Machine-learning estimates for known or invented materials.

tetragonal Ba2CaGaN3 (P4/mmm)
functional: ML-DFT-r2SCAN
ΔE(VB1–VB2): 0.001 eV